Estimates for ideal, clean interfaces

formula	functional	interfacial work of separation [J m⁻²]
CoGe(100)/Fe2B(001) interface	estimated r2SCAN+rVV10	3.65
TiIr3(100)/Ti2C(100) interface	estimated r2SCAN+rVV10	4.96
CoGa(110)/ScAl3(100) interface	estimated r2SCAN+rVV10	3.07
Pnma Cr3C(001) on P63/mmc Be(10-11)	estimated r2SCAN+rVV10	5.01